CaBiMgNbO6 (#8) by ML-r2SCAN -> IR intensity of the most intense mode 1372 km/mol
LiScIrSb (#216) by ML-r2SCAN -> modulus of elasticity in tension 169 GPa
Sr3In2(PO4)4 (#14) by ML-r2SCAN -> maximum polar-mode LO frequency ωLO 1181 cm^-1
CoSc7F12 (#148) by ML-r²SCAN+rVV10 -> estimated derivative of the band gap with respect to ln V 0.5 eV
LiGeF5 (#15), at T = 300 K by ML-r2SCAN -> heat-capacity-weighted relative anharmonic linewidth (% of phonon frequency) 5.3
(100)-oriented GdYS3 surface (#62) by ML-r2SCAN -> occupied surface-state level above the bulk VBM 0.21 eV
AuBi2Se (#166) by ML-r²SCAN+rVV10 -> reflectivity (550 nm) 79 %
CoTaWO6 (#102) by ML-HSE06 -> RI 2.4